Estimates, from a fitted model

For each compound: ML-estimated thermal conductivity [W/(m K)]; ML-estimated Debye temperature [kelvins]
P<sub>0.83</sub>Cr<sub>0.0062</sub>V<sub>0.1488</sub>S<sub>2</sub>, 2.54, 210
NaTe, 0.98, 170
ZrMnTe<sub>4</sub>, 1.56, 170
ErHf<sub>4</sub>Ni<sub>2</sub>Pd<sub>2</sub>, 14.2, 220
Cd<sub>0.55</sub>Zn<sub>0.45</sub>Te, 2.61, 180
Al4As3P, 27.5, 410
ScBiS<sub>3</sub>, 1.11, 240
Fe<sub>0.99</sub>Cu<sub>0.01</sub>, 82, 460
Hf<sub>0.3</sub>Nb<sub>0.7</sub>As, 7.3, 390
SrAg<sub>2</sub>SnSe<sub>4</sub>, 0.494, 160
RbZnRhF<sub>6</sub>, 1.61, 300
Li<sub>6</sub>Ho<sub>3</sub>Sb<sub>5</sub>, 2.48, 280
cubic LaNi<sub>4</sub>Bi<sub>9</sub>Ti<sub>3</sub> (Im-3), 3.92, 200
AgGa<sub>3</sub>O<sub>5</sub>, 5.8, 430
AgCaF<sub>3</sub>, 1.54, 330
Sn<sub>0.1</sub>Cd<sub>0.9</sub>I<sub>2</sub>, 0.55, 120
Ba<sub>2</sub>LiMg<sub>5</sub>Sb<sub>5</sub>, 2.25, 250
MnInPSe, 5.2, 220
Sr<sub>5</sub>In<sub>2</sub>As<sub>6</sub>, 1.18, 240
Ba<sub>5</sub>Zn<sub>2</sub>GeAs<sub>6</sub>, 0.92, 230
Sc<sub>1.03</sub>Nd<sub>0.97</sub>Si<sub>2</sub>O<sub>7</sub>, 3.48, 550
LiGd(WO<sub>4</sub>)<sub>2</sub>, 3.03, 340
Li<sub>2</sub>ZrSeO<sub>6</sub>, 3.56, 580
monoclinic Ca<sub>3</sub>Ta<sub>2</sub>S<sub>8</sub> (P2/m), 1.25, 280